Mg12Ga3PdPt2 in C2/c | ML-DFT-r2SCAN | bulk elastic modulus: 61 GPa
(210) ScAlTiO5 surface in Pbca | ML-RPBE | DFT (RPBE) adsorption energy for H*: 0.44 eV
Hf0.6La0.19Ti0.11Si0.1O1.905 glass | ML-r2SCAN+rVV10 (remark: a learned potential made the glass) | tensile modulus: 118 GPa
amorphous Si46La37Y17 oxide | ML-DFT-r2SCAN (remark: a learned potential made the glass) | formation energy: -3.41 eV/atom
P63/mmc La(0001) on I41md TaP(101), coincidence cell 4 | ML-r2SCAN+rVV10 (remark: this method failed a lab check) | work of separation: 3.36 J/m2
Cu3Ni4Bi18Sb6Pd in P-62m | ML-r2SCAN+rVV10 | shear elastic modulus: 21.4 GPa
HfGeO4 in I41/amd | ML-DFT-HSE06 | high-frequency dielectric constant: 3.74
Sr0.86Ta0.14O1.21 glass | ML-r2SCAN+rVV10 (remark: a learned potential made the glass) | tensile modulus: 56 GPa
(010) Ru7GeO16 surface in P1 | ML-DFT-r2SCAN | surface formation energy: 1.26 J/m2
junction between β-(Al0.25Ga0.75)2O3 and β-(Al0.625Ga0.375)2O3, strained to β-Ga2O3 (−201) | an ML model of a dielectric-dependent hybrid with spin–orbit coupling (remark: this method failed a lab check) | band offset CBM(β-Al1.25Ga0.75O3) − CBM(β-Al0.5Ga1.5O3): 0.69 eV
ErCuS2 in Pnma | ML-DFT-r2SCAN (remark: 4f levels left out) | predicted bandgap: 1.90 eV
Mg7Ta5Ge7Sb7Se15 in R3m | ML-DFT-HSE06 | E_form: -0.73 eV/atom
CoVO2(O2) in Pm, evaluated at temperature T = 300 K | ML-r2SCAN+U | isotopically pure κ_ph: 21.8 W/(m K)
SrBSe3 in P21/c | ML-r2SCAN+rVV10 | E_form: -1.00 eV/atom
HfFe2Pt in Immm | ML-DFT-r2SCAN | E_form: -0.44 eV/atom
Sr4Nb2Ga2MoO14 in R3, Nb-on-Ga antisite defect | ML-DFT-HSE06 (remark: further charges may be stable) | (-/0) charge transition level above the VBM: 2.27 eV
P-62m TaN(10-10) on Cmcm ScSi(010) | ML-r2SCAN+rVV10 (remark: this method failed a lab check) | work of separation: 3.36 J/m2
As2S5 in P-1 | ML-HSE06 with spin-orbit coupling where it matters, averaged at 300 K, over all directions | average hole effective mass (HSE06): 1.69 m_e
Er4Rh3Si in P4mm | ML-DFT-r2SCAN | intrinsic resistivity at 300 K: 31.4 uOhm cm
Co(0001) in contact with Sr-terminated cubic perovskite-structured SrMoO3(001) | ML-r2SCAN+rVV10 (remark: this method failed a lab check) | work of separation: 1.45 J/m2
orthorhombic SrCeO3 | ML-DFT-HSE06 | predicted bandgap: 4.25 eV
MnP4O12 in P21/c | ML-r2SCAN+U | effective mass (holes): 15.0 m_e
Pna21 LiB3O5(100)/P63/mmc MoSe2(0001) junction, coincidence cell 2 | ML-r2SCAN+rVV10 with HSE06 band edges | band offset VBM(LiB3O5) − VBM(MoSe2): -4.02 eV
Bi2(N3)NF2 in C2/m | ML-r2SCANh | high-frequency dielectric constant: 3.44